Properties predicted by machine learning for real and hypothetical materials.

2L-NbOCl$_{2}$; ML-r²SCAN+rVV10 (remark: this method failed a lab check); interlayer separation energy: 0.218 J/m^2
CdIn$_{4}$Se$_{7}$ (P2$_{1}$); ML-HSEsol; predicted band gap: 1.73 eV
Ca$_{3}$Sn$_{13}$ (Amm2); ML-r2SCAN meta-GGA; predicted band gap: 0.00 eV
Ga$_{2}$AsP(100) [zincblende (110)]/RbTbS$_{2}$(10-11) heterojunction; ML-r²SCAN+rVV10 with HSE06 band edges (remark: 4f levels left out); valence band offset ΔE$_{v}$ (positive if lower in RbTbS$_{2}$): 1.33 eV
AlSbN$_{2}$ (P6$_{3}$mc); ML-r2SCAN meta-GGA; electronic part of the relative permittivity at the r²SCAN level: 6.94
Sr$_{2}$Mg$_{3}$ZnN$_{4}$(10-10) slab (P-3m1); ML-r²SCAN+rVV10; VBM depth below vacuum: 2.44 eV
Li$_{2}$NiIn$_{8}$ (P4/mmm); ML-r²SCAN, from the Fermi surface; average plasma frequency ω$_{p}$: 6.27 eV
InNb(PO$_{4}$)$_{2}$ (C2/m), substitutional I impurity at the O site (IO); ML-r²SCAN+rVV10 with HSE06 band edges (remark: further charges may be stable); donor level (+1/0) above E$_{v}$: 1.97 eV
ZrSiS/GaSe monolayer; ML-r²SCAN+rVV10; rigid work of separation: 0.27 J/m^2
PtGeSe(010) on MgPSe$_{3}$(0001); ML-r²SCAN+rVV10 (remark: this method failed a lab check); work of interfacial separation: 0.30 J/m^2
RuCr/a-HfO$_{2}$ interface; ML-r2SCAN meta-GGA (remark: a learned potential made the glass; this method failed a lab check); effective work function (EWF): 4.11 eV
La$_{2}$AgC (Cmcm); ML-r2SCAN meta-GGA; ħω_p: 2.98 eV
BeCu on a CdSe(0001) substrate; ML-r2SCAN meta-GGA; interface energy E$_{int}$: 0.87 J/m^2
crystalline Zr$_{3}$HfN$_{4}$/a-HfO$_{2}$ interface, with 2 O/nm² at the interface; ML-r2SCAN meta-GGA (remark: a learned potential made the glass); unrelaxed work of adhesion: 3.86 J/m^2
Mn$_{2}$Rh$_{4}$ZnAl (P4/mmm); ML-r2SCAN meta-GGA; E$_{f}$: -0.67 eV/atom
Ti6Zn4Co4RuRh (Cmc21); ML-r2SCAN meta-GGA; modulus of rigidity (G): 70 GPa